# Surrogate-model predictions

Calculations on Pn-3m Cu2O(111) on R-3m Sb2Te3(0001) with ML-r²SCAN+rVV10 with HSE06 band edges yield a valence-band edge of Cu2O above that of Sb2Te3 of -0.4 eV.
With ML-DFT (r2SCAN), we obtain for AgS3ScSn (space group Cmc2_1) a r2SCAN electronic dielectric constant of 9.
Calculations on a-ZrTeSe (atomic ratio Zr:Te:Se = 16:28:56) with ML-r²SCAN with HSE06's shift (remark: a learned potential made the glass; this method failed a lab check) yield an estimated Tauc-plot optical bandgap of 1.0 eV.
With ML-r²SCAN with HSE06 band edges, we obtain for a calcium dopant on a zinc site in Cu2GeS2Se2Zn (space group Pmn2_1) (in the growth environment that most promotes this defect) (remark: further charges may be stable) a ΔHf (EF = E_VBM + Eg/2) of 1.1 eV.
Calculations on a-Ge15Ti12Zr6.3O66.7 with ML-DFT (r2SCAN) (remark: a learned potential made the glass) yield a static dielectric constant of 14.
With an ML model of a learned potential, we obtain for a-Si–La–Sc–O–N (23.5 at.% Si, 11.4 at.% La, 3 at.% Sc, 49.1 at.% O and 13 at.% N) a ρ of 4.0 g/cm^3.
With ML-r²SCAN+rVV10, we obtain for Bi6CaY5 (space group C2/m) a Drude plasma frequency of 2.8 eV.
Calculations on the (100) surface of Sc2Zn (space group Pnma) with ML-DFT (r2SCAN) yield a specific surface energy of 1.5 J/m².
With ML-r²SCAN+rVV10, we obtain for a-Si–Mg–O–N (34.9 at.% Si, 3.9 at.% Mg, 36.1 at.% O and 25.1 at.% N) (remark: a learned potential made the glass) a formation energy of -2.1 eV/atom.
With ML-DFT (r2SCAN), we obtain for BaO4Sm2 (space group Pnma) a rigidity modulus of 56 GPa.
Calculations on O12SrW6 (space group I4/mmm) with ML-DFT (r2SCAN) yield an E_f of -2.2 eV/atom.
With ML-DFT (r2SCAN), we obtain for GaZn2 (space group Fd-3m) a Drude plasma frequency of 9.1 eV.
With ML-DFT (r2SCAN), we obtain for K2MgFeH6 (space group P-3m1) a valence-band hole effective mass of 31 mₑ.
Calculations on AlCNa (space group F-43m) with ML-hybrid DFT (HSE06) yield an estimated band gap Eg of 1.5 eV.
With ML-r²SCAN with HSE06 band edges, we obtain for TiAl2/AlGaN2(0001) (remark: this method failed a lab check) a ΦBn of 1.2 eV.
Calculations on Co(0001) on GaN(10−10) (wurtzite structure) with ML-r²SCAN+rVV10 with HSE06 band edges yield a ΦBn of 1.3 eV.